Neural-network predictions (not first-principles results)

When tetragonal CrO2(101) on a rhombohedral Sb2Te3(0001) substrate is calculated with ML-r2SCAN+rVV10 with HSE06 band edges (remark: this method failed a lab check), the electron Schottky barrier is 0.36 eV. When cubic TiN(100) on a spinel MgSc2S4(100) substrate is calculated with ML-r2SCAN+rVV10 with HSE06 band edges (remark: this method failed a lab check), the electron Schottky barrier is 0.32 eV. We ran ML-r2SCAN+rVV10 with HSE06 band edges on body-centered cubic Na(111) on a tetragonal AgLaOS(001) substrate (remark: this method failed a lab check) and found that its electron Schottky barrier is 0.69 eV. We ran ML-r2SCAN+rVV10 with HSE06 band edges on I41/amd YSi2(001) on Fm-3m LiH(100) (remark: this method failed a lab check) and found that its electron Schottky barrier is 2.07 eV. When face-centered cubic Pd(111) on a rhombohedral ZnPtF6(01-12) substrate is calculated with ML-r2SCAN+rVV10 with HSE06 band edges (remark: this method failed a lab check), the electron Schottky barrier is 0.81 eV. When Pm-3m HfIr3(110) on Pnma YFeO3(001) is calculated with ML-r2SCAN+rVV10 with HSE06 band edges (remark: this method failed a lab check), the electron Schottky barrier is 1.38 eV. We ran ML-r2SCAN+rVV10 with HSE06 band edges on P63/mmc Dy(10-10) on P43212 Cu2S(102) (remark: this method failed a lab check; 4f levels left out) and found that its electron Schottky barrier is 0.46 eV. We ran ML-r2SCAN+rVV10 with HSE06 band edges on face-centered cubic Pb(100) on a hexagonal MoTe2(0001) substrate (remark: this method failed a lab check) and found that its electron Schottky barrier is 0.30 eV. When C2/m TaAs2(20-1) on Pnnm CaBr2(100) is calculated with ML-r2SCAN+rVV10 with HSE06 band edges (remark: this method failed a lab check), the electron Schottky barrier is 3.20 eV. We ran ML-r2SCAN+rVV10 with HSE06 band edges on tetragonal Nb3B2(100) on an orthorhombic Tl2BeF4(001) substrate (remark: this method failed a lab check) and found that its electron Schottky barrier is 1.60 eV. We ran ML-r2SCAN+rVV10 with HSE06 band edges on R-3m Sb(0001) on P63/mmc BaAgSb(0001) (remark: this method failed a lab check) and found that its electron Schottky barrier is 0.85 eV. When monoclinic Pt6Si5(001) on a cubic Ge(111) substrate is calculated with ML-r2SCAN+rVV10 with HSE06 band edges (remark: this method failed a lab check), the electron Schottky barrier is 0.71 eV. We ran ML-r2SCAN+rVV10 with HSE06 band edges on MAX-phase Zr2InN(0001) on a hexagonal AlN(11-20) substrate (remark: this method failed a lab check) and found that its electron Schottky barrier is 2.22 eV. When orthorhombic Cu2SnTe3(101) on a B1 MgO(100) substrate is calculated with ML-r2SCAN+rVV10 with HSE06 band edges (remark: this method failed a lab check), the electron Schottky barrier is 4.02 eV. When face-centered cubic Al(111) on an orthorhombic Al2TiO5(010) substrate is calculated with ML-r2SCAN+rVV10 with HSE06 band edges (remark: this method failed a lab check), the electron Schottky barrier is 0.50 eV. We ran ML-r2SCAN+rVV10 with HSE06 band edges on fcc Cu(100) on an orthorhombic FeP2(010) substrate, fit 3 (remark: this method failed a lab check) and found that its electron Schottky barrier is 0.39 eV. We ran ML-r2SCAN+rVV10 with HSE06 band edges on NaCl-type PaN(100) on a tetragonal AlInP2(100) [zincblende (110)] substrate (remark: this method failed a lab check) and found that its electron Schottky barrier is 1.07 eV. When P4/nmm ZrSiS(001) on F-43m GaP(100) is calculated with ML-r2SCAN+rVV10 with HSE06 band edges (remark: this method failed a lab check), the electron Schottky barrier is 2.09 eV. We ran ML-r2SCAN+rVV10 with HSE06 band edges on tetragonal Ir3Si(101) on a trigonal HfS2(0001) substrate (remark: this method failed a lab check) and found that its electron Schottky barrier is 0.28 eV. When hexagonal Ru(10-10) on a cubic BaTe(100) substrate is calculated with ML-r2SCAN+rVV10 with HSE06 band edges (remark: this method failed a lab check), the electron Schottky barrier is 0.34 eV. We ran ML-r2SCAN+rVV10 with HSE06 band edges on B2 PrCd(110) on a cubic GaP(110) substrate (remark: this method failed a lab check; 4f levels left out) and found that its electron Schottky barrier is 1.09 eV. When cubic PrH2(110) on a hexagonal Si3N4(0001) substrate is calculated with ML-r2SCAN+rVV10 with HSE06 band edges (remark: this method failed a lab check; 4f levels left out), the electron Schottky barrier is 3.58 eV. When body-centered cubic Nb(110) on a rhombohedral CsICl2(11-20) substrate, fit 2 is calculated with ML-r2SCAN+rVV10 with HSE06 band edges (remark: this method failed a lab check), the electron Schottky barrier is 1.66 eV. When P63/mmc PdTe(10-11) on F-43m InAs(110) is calculated with ML-r2SCAN+rVV10 with HSE06 band edges (remark: this method failed a lab check), the electron Schottky barrier is -0.24 eV. We ran ML-r2SCAN+rVV10 with HSE06 band edges on rhombohedral Pt2Te3(0001) on a 2H delafossite AgAlO2(10-10) substrate (remark: this method failed a lab check) and found that its electron Schottky barrier is 1.09 eV. We ran ML-r2SCAN+rVV10 with HSE06 band edges on orthorhombic Y3Ge5(001) on a rhombohedral Ca2Pt3O8(0001) substrate (remark: this method failed a lab check) and found that its electron Schottky barrier is 1.10 eV. We ran ML-r2SCAN+rVV10 with HSE06 band edges on L12 ScRh3(111) on an orthorhombic LaYO3(100) substrate (remark: this method failed a lab check) and found that its electron Schottky barrier is 2.78 eV. We ran ML-r2SCAN+rVV10 with HSE06 band edges on P63/mmc Ti2GaN(0001) on Aea2 Si2CN4(100) (remark: this method failed a lab check) and found that its electron Schottky barrier is 2.66 eV. When trigonal PtSe2(0001) on a tetragonal SnO(001) substrate is calculated with ML-r2SCAN+rVV10 with HSE06 band edges (remark: this method failed a lab check), the electron Schottky barrier is 0.11 eV. We ran ML-r2SCAN+rVV10 with HSE06 band edges on Fm-3m TiN(100) on P-4m2 HgCdTe2(112) [zincblende (110)] (remark: this method failed a lab check) and found that its electron Schottky barrier is -0.19 eV. We ran ML-r2SCAN+rVV10 with HSE06 band edges on CsCl-type YbPd(111) on a cubic TiNiSn(110) substrate (remark: this method failed a lab check) and found that its electron Schottky barrier is 0.13 eV. We ran ML-r2SCAN+rVV10 with HSE06 band edges on L12 ThRh3(111) on an orthorhombic CuSbS2(001) substrate (remark: this method failed a lab check) and found that its electron Schottky barrier is 0.60 eV.